Surrogate-model predictions

Y5Ge3(10-10) [P63/mcm] with a CrB(111) [Cmcm] overlayer by ML-predicted r2SCAN+rVV10 → work of separation (WoS) 3.2 J/m2
HfO2(001) [P42/nmc] with a Cu2HgGeS4(001) [I-42m] overlayer by ML-predicted r2SCAN+rVV10 → work of separation (WoS) 0.4 J/m2
VB(010) [Cmcm] with a TbAs(100) [Fm-3m] overlayer by ML-predicted r2SCAN+rVV10 → work of separation (WoS) 3 J/m2
PbTe(110) [Fm-3m] with a P(010) [Cmce] overlayer by ML-predicted r2SCAN+rVV10 → work of separation (WoS) 0.4 J/m2
GaP(100) [F-43m] with an YCo5(10-10) [P6/mmm] overlayer by ML-predicted r2SCAN+rVV10 (remark: this method failed a lab check: work of separation) → work of separation (WoS) 3.3 J/m2
YSi2(10-11) [P6/mmm] with an Al(110) [Fm-3m] overlayer by ML-predicted r2SCAN+rVV10 → work of separation (WoS) 1.4 J/m2
InSb(111)A [F-43m] with a VIr3(111) [Pm-3m] overlayer by ML-predicted r2SCAN+rVV10 (remark: this method failed a lab check: work of separation) → work of separation (WoS) 2.5 J/m2
Ni(111)/PdSi(111) interface by ML-predicted r2SCAN+rVV10 (remark: this method has passed no lab check, and failed one on pairs that react) → interfacial cleavage energy 3.6 J/m2
LiZnP(110) [F-43m] with a SrRuO3(010) [Pnma] overlayer by ML-predicted r2SCAN+rVV10 (remark: this method failed a lab check: work of separation) → work of separation (WoS) 1.7 J/m2
Ta(110)/LiNbO3(11−20) interface by ML-predicted r2SCAN+rVV10 (remark: this method failed a lab check: a work of adhesion's change between two substrates) → interfacial cleavage energy 2.6 J/m2
NaYS2(0001) [R-3m] with an YSi2(001) [I41/amd] overlayer by ML-predicted r2SCAN+rVV10 (remark: this method failed a lab check: work of separation) → work of separation (WoS) 0.4 J/m2
PbClF(001) [P4/nmm] with an Ag(100) [Fm-3m] overlayer by ML-predicted r2SCAN+rVV10 (remark: this method failed a lab check: work of separation) → work of separation (WoS) 0.5 J/m2
Bi2TeO6(010) [Cmce] with a TaS2(0001) [P63/mmc] overlayer by ML-predicted r2SCAN+rVV10 (remark: this method failed a lab check: work of separation) → work of separation (WoS) 0.4 J/m2
P-31m Ta2N(10-10) on P4/mmm FePt(101) by ML-predicted r2SCAN+rVV10 → work of separation (WoS) 4.1 J/m2
ScAlN2(100) [Pmc21] [wurtzite (11-20)] with a BaTiO3(010) [Amm2] overlayer by ML-predicted r2SCAN+rVV10 → work of separation (WoS) 2 J/m2
Ba2ZnO3(001) [C2/c] with an OsP2(101) [Pnnm] overlayer by ML-predicted r2SCAN+rVV10 → work of separation (WoS) 1.4 J/m2
R-3m PtTe(0001) on Pnma YAlO3(110) by ML-predicted r2SCAN+rVV10 (remark: this method failed a lab check: work of separation) → work of separation (WoS) 0.5 J/m2
CaMgC2O6(10-11) [R-3] with a Co(110) [Fm-3m] overlayer by ML-predicted r2SCAN+rVV10 (remark: this method failed a lab check: work of separation) → work of separation (WoS) 0.6 J/m2
PdGa(110) [P213] with a LaRh2(111) [Fd-3m] overlayer by ML-predicted r2SCAN+rVV10 → work of separation (WoS) 3.3 J/m2
Fm-3m InTe(110) on Im-3m Na(100) by ML-predicted r2SCAN+rVV10 → work of separation (WoS) 1.1 J/m2
Pt3Sn(111) on Li-ended LiAlO2(101) (γ-LiAlO2 structure) by ML-predicted r2SCAN+rVV10 (remark: this method failed a lab check: a work of adhesion's change between two substrates) → interfacial cleavage energy 0.8 J/m2
Ca2Ge(100) [Pnma] with an AcCl3(10-10) [P63/m] overlayer by ML-predicted r2SCAN+rVV10 → work of separation (WoS) 0.4 J/m2
SrMg2As2(0001) [P-3m1] with an AlInP2(100) [P-4m2] [zincblende (110)] overlayer by ML-predicted r2SCAN+rVV10 → work of separation (WoS) 0.9 J/m2
FePt(001) [P4/mmm] with an Y3Ge5(010) [Fdd2] overlayer by ML-predicted r2SCAN+rVV10 → work of separation (WoS) 3.4 J/m2
P63/mmc Zr(10-10) on Fm-3m Rh(100) by ML-predicted r2SCAN+rVV10 → work of separation (WoS) 5.9 J/m2
SrTiO3(110) [Pm-3m] with a Nb5B6(010) [Cmmm] overlayer by ML-predicted r2SCAN+rVV10 (remark: this method failed a lab check: work of separation) → work of separation (WoS) 2.5 J/m2
Fm-3m NiSi2(111) on Cmcm ScGe(001) by ML-predicted r2SCAN+rVV10 → work of separation (WoS) 1.9 J/m2
La2O2S(0001) [P-3m1] with a Bi4O7(010) [P-1] overlayer by ML-predicted r2SCAN+rVV10 → work of separation (WoS) 0.6 J/m2
I4/m Ta4N5(100) on Fm-3m NbC(100) by ML-predicted r2SCAN+rVV10 → work of separation (WoS) 2.3 J/m2
TiAl(101) on ZnGa2O4(001) (spinel structure) by ML-predicted r2SCAN+rVV10 (remark: this method failed a lab check: a work of adhesion's change between two substrates) → interfacial cleavage energy 1.7 J/m2
I41md NbAs(001) on I4/mcm Nb5Ge3(110) by ML-predicted r2SCAN+rVV10 → work of separation (WoS) 4.5 J/m2
ZnSe(100) [F-43m] with an Au(111) [Fm-3m] overlayer by ML-predicted r2SCAN+rVV10 (remark: this method failed a lab check: work of separation) → work of separation (WoS) 1 J/m2